Surrogate-model predictions

At the ML-estimated r2SCAN+rVV10 level, a film of cubic TmAu(110) on tetragonal Na2HgO2(001) (remark: this method failed a lab check: work of separation) shows an interface separation energy of 1.26 J/m2. According to ML-estimated r2SCAN+rVV10, P4/mmm CoPt(001) on Fddd RuAl2(111) (remark: this method failed a lab check: work of separation) has an interface separation energy of 3.4 J/m2. According to ML-estimated r2SCAN+rVV10, a film of hexagonal WC(11-20) on cubic TiIr3(100) has an interface separation energy of 5.16 J/m2. According to ML-estimated r2SCAN+rVV10, a film of FeB-type ZrGe(110) on tetragonal TiGa3(001) has an interface separation energy of 2.47 J/m2. At the ML-estimated r2SCAN+rVV10 level, a film of orthorhombic SrNbO3(010) on trigonal Ta2C(01-11) shows an interface separation energy of 3.03 J/m2. According to ML-estimated r2SCAN+rVV10, Sc(0001) on B-ended MgB2(0001) (aluminium diboride structure) (remark: this method has passed no lab check, and failed one on pairs that react) has a work of interfacial separation per unit area of 5.94 J/m2. According to ML-estimated r2SCAN+rVV10, Ru(0001) on Sb2O3(100) (valentinite structure) (remark: this method failed a lab check: a work of adhesion's change between two substrates) has a work of interfacial separation per unit area of 0.84 J/m2. According to ML-estimated r2SCAN+rVV10, a film of cubic ZnSe(110) on orthorhombic BiInO3(100) has an interface separation energy of 1 J/m2. At the ML-estimated r2SCAN+rVV10 level, P6/mmm TaB2(10-11) on Fd-3m LuIr2(110) shows an interface separation energy of 3.99 J/m2. At the ML-estimated r2SCAN+rVV10 level, a film of tetragonal PbTiO3(100) on tetragonal InGaAs2(100) [zincblende (110)] shows an interface separation energy of 0.73 J/m2. At the ML-estimated r2SCAN+rVV10 level, a film of rhombohedral Ni3Se2(10-11) on cubic SrTiO3(100) (remark: this method failed a lab check: work of separation) shows an interface separation energy of 0.8 J/m2. At the ML-estimated r2SCAN+rVV10 level, orthorhombic perovskite-structured SrHfO3(001) with a Sb(0001) overlayer (remark: this method failed a lab check: a work of adhesion's change between two substrates) shows a work of interfacial separation per unit area of 0.45 J/m2. According to ML-estimated r2SCAN+rVV10, Zr(0001) on KTaO3(110) (cubic perovskite structure) (remark: this method failed a lab check: a work of adhesion's change between two substrates) has a work of interfacial separation per unit area of 2.25 J/m2. According to ML-estimated r2SCAN+rVV10, a film of cubic RbF(100) on orthorhombic Sc2Te3(001) has an interface separation energy of 0.64 J/m2. At the ML-estimated r2SCAN+rVV10 level, a film of bcc Na(100) on hexagonal Ta2GaC(0001) shows an interface separation energy of 1.43 J/m2. At the ML-estimated r2SCAN+rVV10 level, Si3N4(0001) (β-silicon nitride type) with a Pb(001) overlayer (remark: this method failed its lab check) shows a work of interfacial separation per unit area of 0.73 J/m2.